| formula | space group | system | functional | remark | result |
|---|---|---|---|---|---|
| Sr(NH3)2I2 | C2/m | at 300 K | ML-r2SCAN meta-GGA | - | lattice thermal conductivity κ_pure of isotopically pure material 1.22 W/m·K |
| amorphous In63Ga18Sn17Zn2 oxide | - | - | ML-r2SCAN+rVV10 | a learned potential made the glass | ρ 6.58 g/cm^3 |